Machine-learning estimates, not calculations

Compound	Theory	Remark	Work of separation [J/m²]
ZnGa2O4(100) (Fd-3m) on a Sr2Nb2O7(010) (Cmc21) substrate	ML-predicted r2SCAN+rVV10	-	0.93
IrSb3(110) (Im-3) on a ScAuSn(110) (F-43m) substrate	ML-predicted r2SCAN+rVV10	-	2.31
Ti2AlC(0001) (P63/mmc) on an Ir(110) (Fm-3m) substrate	ML-predicted r2SCAN+rVV10	-	6.4
ZrRu(110) (Pm-3m) on a CsF(100) (Fm-3m) substrate	ML-predicted r2SCAN+rVV10	this method failed a lab check: work of separation	0.8
Mo3Al2C(110) (P4132) on a Tc(10-11) (P63/mmc) substrate	ML-predicted r2SCAN+rVV10	-	4.73
Pt2Si(101) (I4/mmm) on a NbB(010) (Cmcm) substrate	ML-predicted r2SCAN+rVV10	-	4.28
K(110) (Im-3m) on a BaPd(010) (Cmcm) substrate	ML-predicted r2SCAN+rVV10	-	0.39
P63/mmc Zr3Al3C5(0001) on Im-3m Ta(110)	ML-predicted r2SCAN+rVV10	-	3.45